Machine-learning estimates, not calculations

We ran ML-r2SCAN+rVV10 on Pm-3m HoTl(110) on P-3m1 Ag2F(01-11) and found that its ideal work of separation (W$_{sep}$) is 2.63 J m⁻².
We ran ML-r2SCAN+rVV10 on P21/c Co2Al9(101) on Fm-3m PtSn2(111) and found that its ideal work of separation (W$_{sep}$) is 1.88 J m⁻².
We ran ML-r2SCAN+rVV10 on P3$_{1}$21 Se (10$\bar{1}$0)/P$\bar{3}$m1 CaCd$_{2}$P$_{2}$ (10$\bar{1}$1) and found that its ideal work of separation (W$_{sep}$) is 0.46 J m⁻².
We ran ML-r2SCAN+rVV10 on P$\bar{3}$m1 ZrTe$_{2}$ (0001)/P2$_{1}$/c BaO$_{2}$H$_{2}$ (001) (remark: this method failed a lab check: work of separation) and found that its ideal work of separation (W$_{sep}$) is 0.35 J m⁻².
When Cmc2$_{1}$ Si$_{2}$N$_{2}$O (100)/I4/mmm RbAgO (101) is calculated with ML-r2SCAN+rVV10, the ideal work of separation (W$_{sep}$) is 0.77 J m⁻².
We ran ML-r2SCAN+rVV10 on P4/mmm BaNb$_{7}$O$_{9}$ (001)/I$\bar{4}$ ZnAl$_{2}$Te$_{4}$ (100) (remark: this method failed a lab check: work of separation) and found that its ideal work of separation (W$_{sep}$) is 0.59 J m⁻².
We ran ML-r2SCAN+rVV10 on Im-3m Ta(110) on R-3m PtCoO2(0001) and found that its ideal work of separation (W$_{sep}$) is 7.24 J m⁻².
When Pn-3m Cu2O(110) on I4/mmm Ba2SnO4(001) is calculated with ML-r2SCAN+rVV10, the ideal work of separation (W$_{sep}$) is 1.64 J m⁻².
We ran ML-r2SCAN+rVV10 on Fd$\bar{3}$m MgIn$_{2}$S$_{4}$ (100)/I4/mmm Sr$_{2}$TiO$_{4}$ (001) and found that its ideal work of separation (W$_{sep}$) is 0.58 J m⁻².
We ran ML-r2SCAN+rVV10 on Pnma Ni$_{3}$B (001)/I4$_{1}$/amd WB (001) and found that its ideal work of separation (W$_{sep}$) is 4.95 J m⁻².
We ran ML-r2SCAN+rVV10 on Im-3m Li(110) on I4/mmm TiGa3(001) and found that its ideal work of separation (W$_{sep}$) is 2.02 J m⁻².
When Sr(111) on BN(0001) (layered boron nitride structure) is calculated with ML-r2SCAN+rVV10 (remark: this method failed its lab check), the separation work is 0.26 J m⁻².
We ran ML-r2SCAN+rVV10 on Fm-3m YN(100) on Pnma Sr2Si(100) and found that its ideal work of separation (W$_{sep}$) is 0.65 J m⁻².
When Fm$\bar{3}$m Co$_{2}$MnSn (111)/P6$_{3}$/mmc Ru (10$\bar{1}$1) is calculated with ML-r2SCAN+rVV10, the ideal work of separation (W$_{sep}$) is 5.05 J m⁻².
We ran ML-r2SCAN+rVV10 on P6$_{3}$/mmc TaS$_{2}$ (0001)/P$\bar{3}$m1 CaI$_{2}$ (0001) (remark: this method failed a lab check: work of separation) and found that its ideal work of separation (W$_{sep}$) is 0.21 J m⁻².
When Pm$\bar{3}$m NbIr$_{3}$ (100)/P6$_{3}$/mmc Cd (0001) is calculated with ML-r2SCAN+rVV10, the ideal work of separation (W$_{sep}$) is 3.23 J m⁻².